Estimated by a model fitted to DFT

| compound | symmetry | case | theory | remark | result |
|---|---|---|---|---|---|
| zinc blende Si0.5Ge0.5 | - | pair made of substitutional bismuth on the germanium site and substitutional boron on the silicon site, an ordered alloy | ML-hybrid DFT (HSE06) | - | binding energy E_b for neutral pair from neutral constituents (positive if bound) 1.66 eV |
| zinc oxide (ZnO) | - | pair made of substitutional nitrogen on the oxygen site and substitutional beryllium on the zinc site | ML-predicted hybrid DFT (HSE06) | - | binding energy E_b for Be_Zn⁺ + N_O³⁺ ⇌ (Be_Zn–N_O)⁴⁺ (positive if bound) 1.03 eV |
| α-Al2O3 | No. 167 | pair made of substitutional sulfur on the oxygen site and substitutional nitrogen on the oxygen site | surrogate hybrid DFT (HSE06) | - | binding energy E_b for Fermi level at the valence band maximum (positive if bound) -0.88 eV |
| monoclinic HfO2 | - | pair made of substitutional indium on the hafnium site and substitutional silver on the hafnium site | ML-predicted hybrid DFT (HSE06) | - | binding energy E_b for Ag_Hf⁰ + In_Hf⁰ ⇌ (Ag_Hf–In_Hf)⁰ (positive if bound) 0.82 eV |
| wurtzite GaN | P63mc | F on N's site next to Y on Ga's site | ML-hybrid DFT (HSE06) | - | binding energy E_b for Fermi level at the conduction band minimum (positive if bound) 0.8 eV |
| β-Si3N4 | No. 176 | pair made of the nitrogen vacancy and substitutional phosphorus on the nitrogen site | estimated hybrid DFT (HSE06) | - | binding energy E_b for P_N⁰ + V_N⁰ ⇌ (P_N–V_N)⁰ (positive if bound) 0.96 eV |
| wurtzite AlN | P63mc | vacancy of N next to interstitial Be | surrogate hybrid DFT (HSE06) | - | binding energy E_b for V_N⁻ + Be_i⁰ ⇌ (V_N–Be_i)⁻ (positive if bound) 2.19 eV |
| bixbyite In2O3 | - | pair made of substitutional zirconium on the indium site and substitutional beryllium on the indium site | ML-hybrid DFT (HSE06) | - | binding energy E_b for Be_In⁰ + Zr_In⁺ ⇌ (Be_In–Zr_In)⁺ (positive if bound) 0.2 eV |
| Ge | - | pair made of substitutional magnesium and substitutional indium | ML-estimated hybrid DFT (HSE06) | - | binding energy E_b for In_Ge⁻ + Mg_Ge²⁻ ⇌ (In_Ge–Mg_Ge)³⁻ (positive if bound) -0.93 eV |
| β-Ga2O3 | No. 12 | pair made of substitutional nitrogen on the oxygen site and substitutional lanthanum on the gallium site | ML-hybrid DFT (HSE06) | shallow levels aren't counted | transition level ε(0/+) measured from the VBM 1.9 eV |
| Si | - | pair made of fluorine in an interstitial position and substitutional palladium | ML-predicted hybrid DFT (HSE06) | - | binding energy E_b for neutral pair from neutral constituents (positive if bound) 1.34 eV |
| Si2N2O | Cmc21 | C on N's site next to Sn on Si's site | ML-predicted hybrid DFT (HSE06) | - | binding energy E_b for C_N⁰ + Sn_Si⁰ ⇌ (C_N–Sn_Si)⁰ (positive if bound) 0.11 eV |
| ordered Hf0.5Zr0.5O2 | No. 7 | pair made of the zirconium vacancy and substitutional magnesium on the hafnium site, an ordered alloy | ML-hybrid DFT (HSE06) | shallow levels aren't counted | transition level ε(2-/-) measured from the VBM 1.55 eV |
| rutile TiO2 | No. 136 | pair made of substitutional phosphorus on the titanium site and substitutional manganese on the titanium site | ML-predicted hybrid DFT (HSE06) | shallow levels aren't counted | transition level ε(2+/3+) measured from the VBM 0.39 eV |
| InGaZnO4 | P2/m | Al on In's site next to Ca on In's site, an ordered alloy | ML-predicted hybrid DFT (HSE06) | - | binding energy E_b for Al_In⁰ + Ca_In⁰ ⇌ (Al_In–Ca_In)⁰ (positive if bound) 0.29 eV |
| alpha-quartz GeO2 | No. 152 | pair made of substitutional nickel on the germanium site and substitutional carbon on the germanium site | estimated hybrid DFT (HSE06) | - | binding energy E_b for C_Ge⁺ + Ni_Ge⁰ ⇌ (C_Ge–Ni_Ge)⁺ (positive if bound) 0.93 eV |
| cadmium telluride (CdTe) | - | cadmium-vacancy-assisted migration of cadmium-site titanium, -2 charge state | ML-predicted DFT (r2SCAN) | - | migration barrier 1.3 eV |
| zinc-blende InP | F-43m | C on P's site next to interstitial Ni | estimated hybrid DFT (HSE06) | shallow levels aren't counted | transition level ε(-/0) measured from the VBM 0.78 eV |
| hexagonal La2O3 | - | pair made of a native lanthanum interstitial and iron in an interstitial position | surrogate hybrid DFT (HSE06) | shallow levels aren't counted | transition level ε(4+/5+) measured from the VBM 2.13 eV |
| diamond (C) | - | pair made of a native carbon interstitial and substitutional oxygen | surrogate hybrid DFT (HSE06) | - | binding energy E_b for Fermi level in the middle of the gap (positive if bound) 5.34 eV |
| bixbyite Y2O3 | - | diffusion of interstitial sulfur, -2 charge state | surrogate hybrid DFT (HSE06) | - | migration barrier 1.62 eV |
| 2H-WSe2 | No. 194 | pair made of the selenium vacancy and substitutional iron on the tungsten site | ML-hybrid DFT (HSE06) | shallow levels aren't counted | transition level ε(2-/-) measured from the VBM 1.07 eV |
| tetragonal SrTiO3 | - | diffusion of interstitial arsenic, -1 charge state | ML-estimated DFT (r2SCAN) | - | migration barrier 1.06 eV |
| zinc-blende AlAs | F-43m | Si on Al's site next to interstitial N | ML-hybrid DFT (HSE06) | - | binding energy E_b for neutral pair from neutral constituents (positive if bound) 2.1 eV |